ML-r²SCAN predicts that amorphous FeCoMoB (atomic ratio Fe:Co:Mo:B = 42:14:13:31) (remark: a learned potential made the glass; the modulus is about 15% above a fully relaxed glass's) has a Young modulus of 205 GPa.
ML-r2SCAN+rVV10 gives amorphous Si52N36Al12 at 2.428 g/cm³ (remark: a learned potential made the glass) a Young modulus of 162 GPa.
ML-r2SCAN+rVV10 predicts that amorphous Al58Si30B12 oxide (remark: a learned potential made the glass) has a Young modulus of 100 GPa.
ML-r²SCAN gives amorphous ZrMo (atomic ratio Zr:Mo = 53:47) (remark: a learned potential made the glass; the modulus is about 15% above a fully relaxed glass's) a Young modulus of 87 GPa.